At the ML-r2SCAN with HSE06's shift level, amorphous Ta2O5-Al2O3 (molar ratio 93:7) (remark: a learned potential made the glass; this method failed a lab check) shows an estimated Tauc bandgap Eg of 4.69 eV. According to ML-r2SCAN with HSE06's shift, amorphous Ti62Pb19Zr19 oxide (remark: a learned potential made the glass; this method failed a lab check) has an estimated Tauc bandgap Eg of 3.79 eV. At the ML-r2SCAN with HSE06's shift level, amorphous ZrO2–Al2O3–HfO2 (71.8 mol% ZrO2, 17.6 mol% Al2O3, 10.6 mol% HfO2) (remark: a learned potential made the glass; this method failed a lab check) shows an estimated Tauc bandgap Eg of 5.26 eV. According to ML-r2SCAN with HSE06's shift, amorphous Si66O22P7Na5 oxide (remark: a learned potential made the glass; this method failed a lab check) has an estimated Tauc bandgap Eg of 7.52 eV.